Approximate values from a learned model for real and hypothetical materials (not calculations)

[ML-r2SCAN+rVV10] KAgSe2 (P4/mbm): bulk modulus = 27.8 GPa
[ML-r2SCAN+rVV10] La₃PSe₆ (Cmc2₁): formation energy = -1.72 eV per atom
[ML-PBEsol] Tc₂PS₃ (P2₁): bulk modulus = 143 GPa
[ML-r2SCAN] Ti₂ReCo intermetallic (Fm3̄m), (1 0 0)-oriented surface: work function = 3.76 eV